Rough figures, taken from calculations and perturbed at random

* h-BN in P63/mmc, Be on B's site next to a vacancy of N: approximate HSE06 binding energy with the Fermi level at the conduction band's bottom 0.86 eV
* alpha-Al2O3 in R-3c, one C atom in place of a host O atom immediately neighbouring the La_Al substitutional defect: approximate HSE06 (remark: the host may rearrange around C_O–La_Al(+2)) location of ε(+2/0) above the valence band edge 3.88 eV
* wurtzite AlN, extra N atom between lattice sites as a nearest neighbour of a single N interstitial: approximate HSE06 binding energy of the +1 complex 1.88 eV
* wurtzite GaN, As-on-N substitution as a nearest neighbour of the Ge_Ga substitutional defect: approximate HSE06 binding energy in the neutral charge state -0.32 eV
* fluorite CaF2, nearest-neighbor pair of a F interstitial and a La atom occupying a Ca site: approximate HSE06 fixed-charge binding energy (q = +1) 0.22 eV
* diamond cubic Si in Fd-3m, Sn_Si-Fe_i pair: approximate HSE06 binding energy (positive if they attract) (Sn_Si(0) + Fe_i(0) → Sn_Si–Fe_i(0)) -0.26 eV
* Ga2O3, Li in interstitial configuration in charge state +1, β-phase: approximate HSE06 migration barrier (along [0 1 0]) 0.43 eV
* beta-Si3N4 in P63/m, Hf on Si's site next to Si on N's site: approximate HSE06 (remark: Hf_Si–Si_N(+4) may not be converged; Hf_Si–Si_N(+3) may not be converged) transition level above valence band (+4/+3) 0.33 eV